ML estimates (not calculations):

tetragonal Na3PaF8(001) on cubic CuI(110) was studied in ML-r²SCAN+rVV10 with HSE06 band edges, where its VBO (Na3PaF8 relative to CuI) equals -3.51 eV. Within ML-r²SCAN+rVV10, Rb2ZnSnCl6 (space group I-4, No. 82) is found to have a G-modulus of 7.0 GPa. Within ML-r²SCAN+rVV10, amorphous (Ta2O5)0.307(PbO)0.353(TiO2)0.17(HfO2)0.17 (remark: a learned potential made the glass) is found to have a mass density (ρ) of 7.72 g/cc. Within ML-r²SCAN+rVV10 with HSE06 band edges, cubic LaH2(110) on top of trigonal PtSe2(0001) (remark: this method failed a lab check) is found to have an n-SBH of 0.38 eV. a NbGa3 contact to Ge(110) was studied in ML-r²SCAN with HSE06 band edges (remark: this method failed a lab check), where its n-SBH equals 0.55 eV. Within ML-r²SCAN, TeInO4 (space group P-1, No. 2) (temp. 300 K) is found to have a κ_lat without phonon-isotope scattering of 3.3 W/mK. Nb5Ge (space group Cmmm, No. 65) was studied in ML-r²SCAN+rVV10, where its ΔEf equals -0.16 eV per atom. Ba migration by the vacancy mechanism in Ba8LaTi7Ga6O33 (space group I4mm) (charge: 2, path: the easiest) was studied in ML-r²SCAN on a learned potential's paths, where its barrier height for migration equals 3.94 eV. Within ML-r²SCAN+rVV10, the interface between Rh(001) and YSi(111) (remark: this method failed a lab check) is found to have an interfacial cleavage energy of 4.43 J m-2. Within an ML model of the study of adsorption in HSE06 (starting from r²SCAN+rVV10's structures), a (11-22)-oriented surface of LaCo4Ga (space group P-6m2, No. 187) is found to have an E_ads of CO (HSE06) of -2.18 eV. Within ML-r²SCAN, Y3As2PSe12 (space group R3c, No. 161) is found to have a G-modulus of 8.7 GPa. Within ML-r²SCAN, amorphous (SiO2)0.791(B2O3)0.13(BaO)0.079 (remark: a learned potential made the glass) is found to have a static relative permittivity εr of 4.60. TiRu on SiGe(001) was studied in ML-r²SCAN with HSE06 band edges (remark: this method failed a lab check), where its n-SBH equals 0.57 eV. Cl substituting for S (Cl_S) in MgAl4S7 (space group Pmn21, No. 31) (growth conditions most conducive to defect formation) was studied in ML-r²SCAN+rVV10 with HSE06 band edges (remark: further charges may be stable), where its formation energy with the Fermi level at midgap equals 0.42 eV. Within ML-r²SCAN, YAsO3 (space group R-3, No. 148) is found to have an estimated E_gap of 4.24 eV. A (111)-oriented surface of LaZn13 (space group Fm-3c, No. 226) was studied in ML-r²SCAN, where its specific surface energy equals 1.21 J m-2.